Machine-learning estimates, not calculations

Within ML-predicted HSE06 hybrid DFT, a defect pair of C at the O position and interstitial Cu in zincite (zinc oxide) is found to have a pairing energy ((C$_{\mathrm{O}}$–Cu$_{\mathrm{i}}$)$^{4+}$ from C$_{\mathrm{O}}^{2+}$ + Cu$_{\mathrm{i}}^{2+}$, positive means attraction) of -0.75 eV.

C on Cd's site next to La on Cd's site in zinc-blende CdTe (space group F-43m) was studied in estimated HSE06 hybrid DFT, where its pairing energy (neutral defects, positive means attraction) equals 0.48 eV.

A defect pair of Sb at the Al position and Zr at the Al position in rhombohedral LAO was studied in ML-predicted HSE06 hybrid DFT, where its pairing energy (Fermi energy at the conduction band edge, positive means attraction) equals 0.18 eV.

Within ML-predicted HSE06 hybrid DFT, Al on Hf's site next to Re on Hf's site in monoclinic HfO2 (space group P21/c) is found to have a pairing energy (neutral defects, positive means attraction) of 3.22 eV.

As interstitial migration in Cu$_2$O (copper(I) oxide) (space group Pn-3m, no. 224) (cuprite, 1- charge state) was studied in estimated r2SCAN meta-GGA, where its migration barrier equals 0.57 eV.

Vacancy-mediated Al diffusion on the Zr sublattice in ZrO$_2$ (zirconium dioxide) (space group P4$_2$/nmc, no. 137) (tetragonal, 5- charge state) was studied in ML-predicted r2SCAN meta-GGA, where its migration barrier equals 2.63 eV.

Nb on In's site next to P on In's site in bixbyite In2O3 (space group Ia-3) was studied in ML-HSE06 hybrid DFT, where its pairing energy ((Nb$_{\mathrm{In}}$–P$_{\mathrm{In}}$)$^{4+}$ from Nb$_{\mathrm{In}}^{2+}$ + P$_{\mathrm{In}}^{2+}$, positive means attraction) equals -0.54 eV.

Within estimated HSE06 hybrid DFT, a defect pair of Ba at the Si position and C at the Si position in alpha-quartz silica (space group P3$_2$21, no. 154) is found to have a pairing energy ((Ba$_{\mathrm{Si}}$–C$_{\mathrm{Si}}$)$^{-}$ from Ba$_{\mathrm{Si}}^{-}$ + C$_{\mathrm{Si}}^{0}$, positive means attraction) of 1.89 eV.

A defect pair of Sc at the Al position and interstitial Fe in wurtzite aluminum nitride (space group P6$_3$mc, no. 186) was studied in estimated HSE06 hybrid DFT, where its pairing energy ((Sc$_{\mathrm{Al}}$–Fe$_{\mathrm{i}}$)$^{+}$ from Sc$_{\mathrm{Al}}^{0}$ + Fe$_{\mathrm{i}}^{+}$, positive means attraction) equals 0.26 eV.

Within ML-estimated HSE06 hybrid DFT, a defect pair of Li at the Ga position and P at the Ga position in beta-gallium(III) oxide (space group C2/m, no. 12) is found to have a pairing energy ((Li$_{\mathrm{Ga}}$–P$_{\mathrm{Ga}}$)$^{2+}$ from Li$_{\mathrm{Ga}}^{0}$ + P$_{\mathrm{Ga}}^{2+}$, positive means attraction) of 0.82 eV.

A defect pair of C at the P position and N at the P position in zincblende gallium phosphide (space group F-43m, no. 216) was studied in ML-predicted HSE06 hybrid DFT, where its pairing energy (Fermi energy at mid-gap, positive means attraction) equals -0.04 eV.

A defect pair of interstitial F and interstitial Si in diamond cubic silicon (space group Fd-3m, no. 227) was studied in ML-predicted HSE06 hybrid DFT, where its pairing energy ((F$_{\mathrm{i}}$–Si$_{\mathrm{i}}$)$^{-}$ from F$_{\mathrm{i}}^{-}$ + Si$_{\mathrm{i}}^{0}$, positive means attraction) equals 1.66 eV.

Within ML-estimated HSE06 hybrid DFT, a defect pair of substitutional Ge and interstitial Na in C (carbon) (space group Fd-3m, no. 227) is found to have a pairing energy ((Ge$_{\mathrm{C}}$–Na$_{\mathrm{i}}$)$^{+}$ from Ge$_{\mathrm{C}}^{0}$ + Na$_{\mathrm{i}}^{+}$, positive means attraction) of -0.12 eV.

Within estimated HSE06 hybrid DFT, La on Ce's site next to Mg on Ce's site in ceria (CeO2) (space group Fm-3m) (remark: shallow levels aren't counted) is found to have a (0/+) thermodynamic transition level above the valence band edge of 0.7 eV.

Within estimated HSE06 hybrid DFT, a defect pair of O at the S position and interstitial O in 2H-molybdenum disulphide is found to have a pairing energy (neutral defects, positive means attraction) of 0.44 eV.

Within estimated r2SCAN meta-GGA, S interstitial migration in InP (indium phosphide) (space group F-43m, no. 216) (zinc-blende, 2+ charge state) is found to have a migration barrier of 1.23 eV.

Br interstitial migration in BeO (beryllium oxide) (space group P6$_3$mc, no. 186) (wurtzite, 3+ charge state) was studied in ML-estimated HSE06 hybrid DFT, where its migration barrier equals 2.73 eV.

A defect pair of In at the Ga position and Ta at the Ga position in wurtzite gallium nitride was studied in ML-estimated HSE06 hybrid DFT, where its pairing energy ((In$_{\mathrm{Ga}}$–Ta$_{\mathrm{Ga}}$)$^{+}$ from In$_{\mathrm{Ga}}^{0}$ + Ta$_{\mathrm{Ga}}^{+}$, positive means attraction) equals 0.11 eV.

Within estimated HSE06 hybrid DFT, La on Al's site next to Li on Al's site in alpha-Al2O3 (space group R-3c) (remark: shallow levels aren't counted) is found to have a (2−/−) thermodynamic transition level above the valence band edge of 2.11 eV.

A defect pair of a Si vacancy and interstitial K in zincblende silicon carbide was studied in ML-HSE06 hybrid DFT (remark: shallow levels aren't counted), where its (−/0) thermodynamic transition level above the valence band edge equals 1.82 eV.

Within surrogate HSE06 hybrid DFT, a defect pair of Cu at the B position and O at the N position in h-boron nitride is found to have a pairing energy (Fermi energy at the valence band edge, positive means attraction) of 1.3 eV.

Al on Si's site next to Au on Ge's site in zinc-blende SiGe (space group F-43m) (an ordered alloy) was studied in ML-predicted HSE06 hybrid DFT (remark: shallow levels aren't counted), where its (−/0) thermodynamic transition level above the valence band edge equals 0.33 eV.

A defect pair of I at the As position and Sn at the Al position in cubic aluminum arsenide was studied in surrogate HSE06 hybrid DFT, where its pairing energy ((I$_{\mathrm{As}}$–Sn$_{\mathrm{Al}}$)$^{-}$ from I$_{\mathrm{As}}^{0}$ + Sn$_{\mathrm{Al}}^{+}$ + 2 e⁻, positive means attraction) equals 0.43 eV.

Within surrogate HSE06 hybrid DFT, a defect pair of Te at the O position and interstitial H in sinoite (disilicon dinitride oxide) is found to have a pairing energy (neutral defects, positive means attraction) of 0.61 eV.

A defect pair of Ga at the Sn position and Mg at the Sn position in rutile tin dioxide was studied in ML-predicted HSE06 hybrid DFT (remark: shallow levels aren't counted), where its (0/+) thermodynamic transition level above the valence band edge equals 0.35 eV.

A defect pair of P at the Hf position and Ti at the Zr position in HfZrO$_4$ (HZO) (space group Pc, no. 7) (ordered alloy structure) was studied in ML-HSE06 hybrid DFT, where its pairing energy ((P$_{\mathrm{Hf}}$–Ti$_{\mathrm{Zr}}$)$^{5-}$ from P$_{\mathrm{Hf}}^{3-}$ + Ti$_{\mathrm{Zr}}^{2-}$, positive means attraction) equals -0.35 eV.

A defect pair of Te at the O position and an O vacancy in InGaZnO$_4$ (IGZO) (space group P2/m, no. 10) (ordered alloy structure) was studied in ML-HSE06 hybrid DFT, where its pairing energy ((Te$_{\mathrm{O}}$–V$_{\mathrm{O}}$)$^{0}$ from Te$_{\mathrm{O}}^{0}$ + V$_{\mathrm{O}}^{0}$, positive means attraction) equals 0.79 eV.

Ti on Zn's site next to interstitial H in ZnTe (space group F-43m) was studied in ML-HSE06 hybrid DFT (remark: shallow levels aren't counted), where its (+/2+) thermodynamic transition level above the valence band edge equals 0.19 eV.

A defect pair of Te at the O position and interstitial Li in zircon-type ZrSiO$_4$ was studied in ML-HSE06 hybrid DFT, where its pairing energy (Fermi energy at mid-gap, positive means attraction) equals 0.36 eV.

Within ML-estimated HSE06 hybrid DFT, a defect pair of Be at the Ga position and Li at the Ga position in cubic gallium arsenide (remark: shallow levels aren't counted) is found to have a (3−/2−) thermodynamic transition level above the valence band edge of 0.72 eV.

Within estimated HSE06 hybrid DFT, Cr migration by the interstitial mechanism in TiO2 (space group P42/mnm) (rutile, charge +6) is found to have a migration barrier of 0.93 eV.

Al on Si's site next to La on Si's site in β-Si3N4 (space group P63/m) was studied in estimated HSE06 hybrid DFT, where its pairing energy ((Al$_{\mathrm{Si}}$–La$_{\mathrm{Si}}$)$^{0}$ from Al$_{\mathrm{Si}}^{0}$ + La$_{\mathrm{Si}}^{0}$, positive means attraction) equals 0.77 eV.